Approximate values from a learned model for possibly hypothetical materials:

orthorhombic Co3Sc2P5O20 in Pmm2 by ML-r²SCAN -> maximum sphere-projected spin moment 3.08 Bohr magnetons
La2Au3Sn6 in I4mm by ML-r²SCAN -> absorption cross section per unit volume of a small sphere in water from 400 to 700 nm 13.5 μm²/μm³